Surrogate-model predictions

* P-62m TaN(10-10) on Fm-3m Ac(100): estimated r²SCAN+rVV10 work per unit area to separate the interface into two free surfaces 3.26 J m⁻²
* Pt(100) on a NdBO$_3$(101) substrate: estimated r²SCAN+rVV10 (remark: this method failed a lab check: work of separation) work per unit area to separate the interface into two free surfaces 1.06 J m⁻²
* AlInP$_2$(100) [zincblende (110)] on a BP(110) substrate: estimated r²SCAN+rVV10 work per unit area to separate the interface into two free surfaces 1.86 J m⁻²
* Ru$_5$Si$_3$(100) on a ZnCl$_2$(110) substrate: estimated r²SCAN+rVV10 (remark: this method failed a lab check: work of separation) work per unit area to separate the interface into two free surfaces 1.15 J m⁻²
* ThNi$_2$(10$\bar{1}$0) on a BaZnOS(010) substrate: estimated r²SCAN+rVV10 (remark: this method failed a lab check: work of separation) work per unit area to separate the interface into two free surfaces 1.28 J m⁻²
* Ta(100) on a Dy(10$\bar{1}$0) substrate: estimated r²SCAN+rVV10 work per unit area to separate the interface into two free surfaces 2.9 J m⁻²
* Nb$_4$AlC$_3$(0001) on a LaGa$_2$(0001) substrate: estimated r²SCAN+rVV10 work per unit area to separate the interface into two free surfaces 3.55 J m⁻²
* P-3m1 MgO2H2(0001) on Pnma MoO3(100): estimated r²SCAN+rVV10 work per unit area to separate the interface into two free surfaces 0.43 J m⁻²
* CoPt(101) on a TaSb$_2$(20$\bar{1}$) substrate: estimated r²SCAN+rVV10 work per unit area to separate the interface into two free surfaces 2.42 J m⁻²
* TiGa$_3$(001) on a PtGe(001) substrate: estimated r²SCAN+rVV10 work per unit area to separate the interface into two free surfaces 2.47 J m⁻²
* Os(10$\bar{1}$0) on an InBO$_3$(10$\bar{1}$1) substrate: estimated r²SCAN+rVV10 (remark: this method failed a lab check: work of separation) work per unit area to separate the interface into two free surfaces 1.53 J m⁻²
* Cu$_3$Au(100) on a VB$_2$(10$\bar{1}$2) substrate: estimated r²SCAN+rVV10 work per unit area to separate the interface into two free surfaces 3.89 J m⁻²
* Fm-3m NdN(100) on I41/a CaWO4(001): estimated r²SCAN+rVV10 work per unit area to separate the interface into two free surfaces 1.13 J m⁻²
* NbAs$_2$(001) on a CuBr(110) substrate: estimated r²SCAN+rVV10 (remark: this method failed a lab check: work of separation) work per unit area to separate the interface into two free surfaces 1.39 J m⁻²
* interface between Fe(110) and B-terminated ScB$_2$(11$\bar{2}$1): estimated r²SCAN+rVV10 (remark: this method has passed no lab check, and failed one on pairs that react) reversible work per unit area to separate the interface into two free surfaces 4.66 J m⁻²
* Fm-3m ScSb(100) on Pm-3m TbZn(110): estimated r²SCAN+rVV10 work per unit area to separate the interface into two free surfaces 1.65 J m⁻²
* AlB$_2$(10$\bar{1}$2) on a BaZrO$_3$(110) substrate: estimated r²SCAN+rVV10 (remark: this method failed a lab check: work of separation) work per unit area to separate the interface into two free surfaces 1.52 J m⁻²
* Ba$_3$SnO(100) on a NaAlF$_4$(010) substrate: estimated r²SCAN+rVV10 (remark: this method failed a lab check: work of separation) work per unit area to separate the interface into two free surfaces 0.61 J m⁻²
* rock-salt NbN(100) on a RuAl(111) substrate: estimated r²SCAN+rVV10 work per unit area to separate the interface into two free surfaces 3.73 J m⁻²
* Na(110) on a NbGa$_3$(001) substrate: estimated r²SCAN+rVV10 work per unit area to separate the interface into two free surfaces 1.2 J m⁻²
* LaSe(100) on a ThIr$_5$(10$\bar{1}$0) substrate: estimated r²SCAN+rVV10 work per unit area to separate the interface into two free surfaces 2.76 J m⁻²
* Pm-3m Sc3InN(110) on Pmn21 WTe2(001): estimated r²SCAN+rVV10 work per unit area to separate the interface into two free surfaces 1.47 J m⁻²
* P-6m2 WN(10-12) on Pm-3m TmAu(100): estimated r²SCAN+rVV10 work per unit area to separate the interface into two free surfaces 3.71 J m⁻²
* YB$_{12}$(100) on a NbGa$_3$(112) substrate: estimated r²SCAN+rVV10 work per unit area to separate the interface into two free surfaces 3.5 J m⁻²